Surrogate-model predictions

| formula | symmetry | case | theory | remark | result |
|---|---|---|---|---|---|
| Zr3Sr4O10 | I-4m2, #119 | - | ML-r2SCAN | - | static dielectric constant ε0 54 |
| InAs/Hg0.6875Mg0.3125S0.375Se0.625 heterostructure (substrate: InP(001)) | - | - | ML-HSE06 with spin–orbit coupling | this method failed a lab check | valence band lineup (InAs measured from Hg0.6875Mg0.3125S0.375Se0.625) 0.7 eV |
| YNi3/Si(110) | - | - | ML-r2SCAN with HSE06 band edges | this method failed a lab check | n-type SBH 0.4 eV |
| monolayer SnS contacted by ZrSiS | - | - | ML-r2SCAN+rVV10 with HSE06 band edges | this method failed a lab check | n-type SBH 1.6 eV |
| Ti2CaO5 | Cmcm, #63 | neutral Va_Ti, Ti-rich conditions | ML-r2SCAN | - | E_f 13.3 eV |
| PuMnF6 | Fm-3m, #225 | - | ML-HSE06 | - | predicted E_gap 2.4 eV |
| HfNi2Ga on InGaP2(110) | - | - | ML-r2SCAN | - | interfacial energy σ 0.4 J/m2 |
| a-Se0.65Sb0.19Si0.12As0.04 | - | - | ML-r2SCAN+D3 | a learned potential made the glass | predicted energy gap excluding band tails 1.8 eV |
| Sr2ZnYB3O9 | P-1, #2 | - | ML-r2SCAN | without LO-TO splitting | highest phonon wavenumber at q = 0 (without LO–TO splitting) 1342 cm-1 |
| ZrSeSBr2(010) slab | P-1, #2 | - | ML-r2SCAN+rVV10 | - | E_vac − E_VBM 6.0 eV |
| Y3HfN3 | R-3m | (01-18) surface | ML-r2SCAN | - | work function φ 2.4 eV |
| Sr4SiGeTeS7 | P-1 | neutral S vacancy, S-rich | ML-r2SCAN+rVV10 | - | E_f 1.9 eV |